W2Pd3B5 (space group Imm2) was studied in ML-r²SCAN, where its imaginary relative permittivity (2nk) at 633 nm equals 23.
Within ML-r²SCAN, Y2LaHfO6 (space group C2/m) is found to have a characteristic Debye temperature Θ of 437 K.
KPt2O3 (space group R-3m) was studied in ML-r²SCAN, where its C12 equals 82 GPa.
ZrPd9Sn2 (space group P4/mmm) was studied in ML-r²SCAN, where its density of states at the Fermi energy equals 0.19 per eV per atom.
Within ML-r²SCAN, RhCu2O2(AsO4) (space group P-1) is found to have a ZPVE of 70 meV per atom.
Within ML-r²SCAN, Ba3GaRhO6 (space group R-3c) is found to have a c_v at 298 K of 0.34 J/g·K.
Within ML-r²SCAN, LaRhYAl2 (space group P4/nmm) is found to have a mean interband ε″ (800–2500 nm) of 37.
Within ML-HSE, Pt at the Si position in Ba2SiSe4 (space group P21/m) (remark: further charges may be stable) is found to have an E_c − ε(0/−) of 1.8 eV.
FeMoAsO6 (space group P42nm) was studied in ML-r²SCAN shifted to the HSE06 gap, where its photovoltaic efficiency limit of a 0.5 μm film from direct optical transitions equals 21 %.
La5Mg4Zn6Cu2Ni3 (space group R-3m) was studied in ML-r²SCAN, where its interband ε_2 at 0.5 eV equals 96.
Sc2Pd2Sn (space group Cmmm) was studied in ML-r²SCAN, where its interband ε_2 at 5 eV equals 9.
Y5Mn2CrIr4N5 (space group I4/mmm) was studied in ML-r²SCAN, where its magnetization M equals 0.00 μB/atom.
Within ML-r²SCAN, La4Zr4Ti7Si3Ni13 (space group P-3m1) is found to have a real relative permittivity (n² − k²) at 633 nm of 1.
CsK3Li4Ba2Ni2Te4S4 (space group Pmmn) was studied in ML-r²SCANh, where its ρ equals 4.0 g cm⁻³.
GdSbO4 (space group P21/c) was studied in ML-r²SCAN, where its phonon free energy at 100 K equals 65 meV per atom.
Within ML-r²SCAN shifted to the HSE06 gap, AuO(OH) (space group P-1) is found to have an absorption threshold for vertical transitions at α = 10 μm⁻¹ of 3.4 eV.